crystal  symmetry  functional  speed of longitudinal sound waves [km s⁻¹]
monoclinic Ga2OF4  P2_1/c  ML-r²SCAN  5.93
V2CuZn  Pmma  ML-r²SCAN  5.49
triclinic Ni2SbAsIr2  P1  ML-r²SCAN  4.53
tetragonal Pt5SiBi  P4/mmm  ML-r²SCAN  3.71
tetragonal BaBeCl4  I4_1/a  ML-r²SCAN+rVV10  4.04
orthorhombic La2PdC  Cmcm  ML-r²SCAN  3.90
monoclinic Pt5Hf4Al4  C2/m  ML-r²SCAN  4.38
trigonal SbZr3As2P2  P3m1  ML-r²SCAN  5.64
monoclinic V4W3Hf2  C2/m  ML-r²SCAN  4.55
triclinic RbLiTeO3·2H2O  P1  ML-r²SCAN  3.53
VCr5Mn6  Cmmm  ML-r²SCAN  5.32
orthorhombic Sr2IrRuAl  Imm2  ML-r²SCAN  3.98
CuV2PtN  P4/mmm  ML-r²SCAN  6.00
Hf4Mn3Sb2Pt4W3  P3m1  ML-r²SCAN  4.34
orthorhombic CsSbO2  Cmc2_1  ML-r²SCAN+rVV10  2.81
orthorhombic Ra2LaAlS5  Cmc2_1  ML-r²SCAN+rVV10  3.80
orthorhombic Y2Si2Pd3Ru  Pmma  ML-r²SCAN  5.34
AcAuSnS3  C2221  ML-r²SCAN  3.11
tetragonal FeAu2Al3  P4/mmm  ML-r²SCAN  4.66
tetragonal Ta3AuS4O2  P-42m  ML-r²SCAN+rVV10  3.90
Ta15Al  Pm-3m  ML-r²SCAN  4.16
orthorhombic DyNiSn  Pnma  ML-r²SCAN  4.14
Ba3Hg10In  Immm  ML-r²SCAN  2.24
triclinic lithium metaniobate  P-1  ML-r²SCAN  5.18
Ce3InO3  C2/m  ML-r²SCAN  4.26
tetragonal TaGa2P  I-4  ML-r²SCAN  5.02
rhombohedral Ag5Mg2  R-3m  ML-r²SCAN  3.86
monoclinic Ca2Sm2Cu3Ni2BiO12  C2  ML-r²SCAN  5.70
Sr3VIr2O9  P-3m1  ML-r²SCAN  6.34
triclinic KCa2TaSn2Ge6O21  P-1  ML-r²SCAN  5.41
orthorhombic Gd3LuO6  Cmc2_1  ML-r²SCAN+U  5.11
orthorhombic Zr2MoSi6  C222  ML-r²SCAN  7.93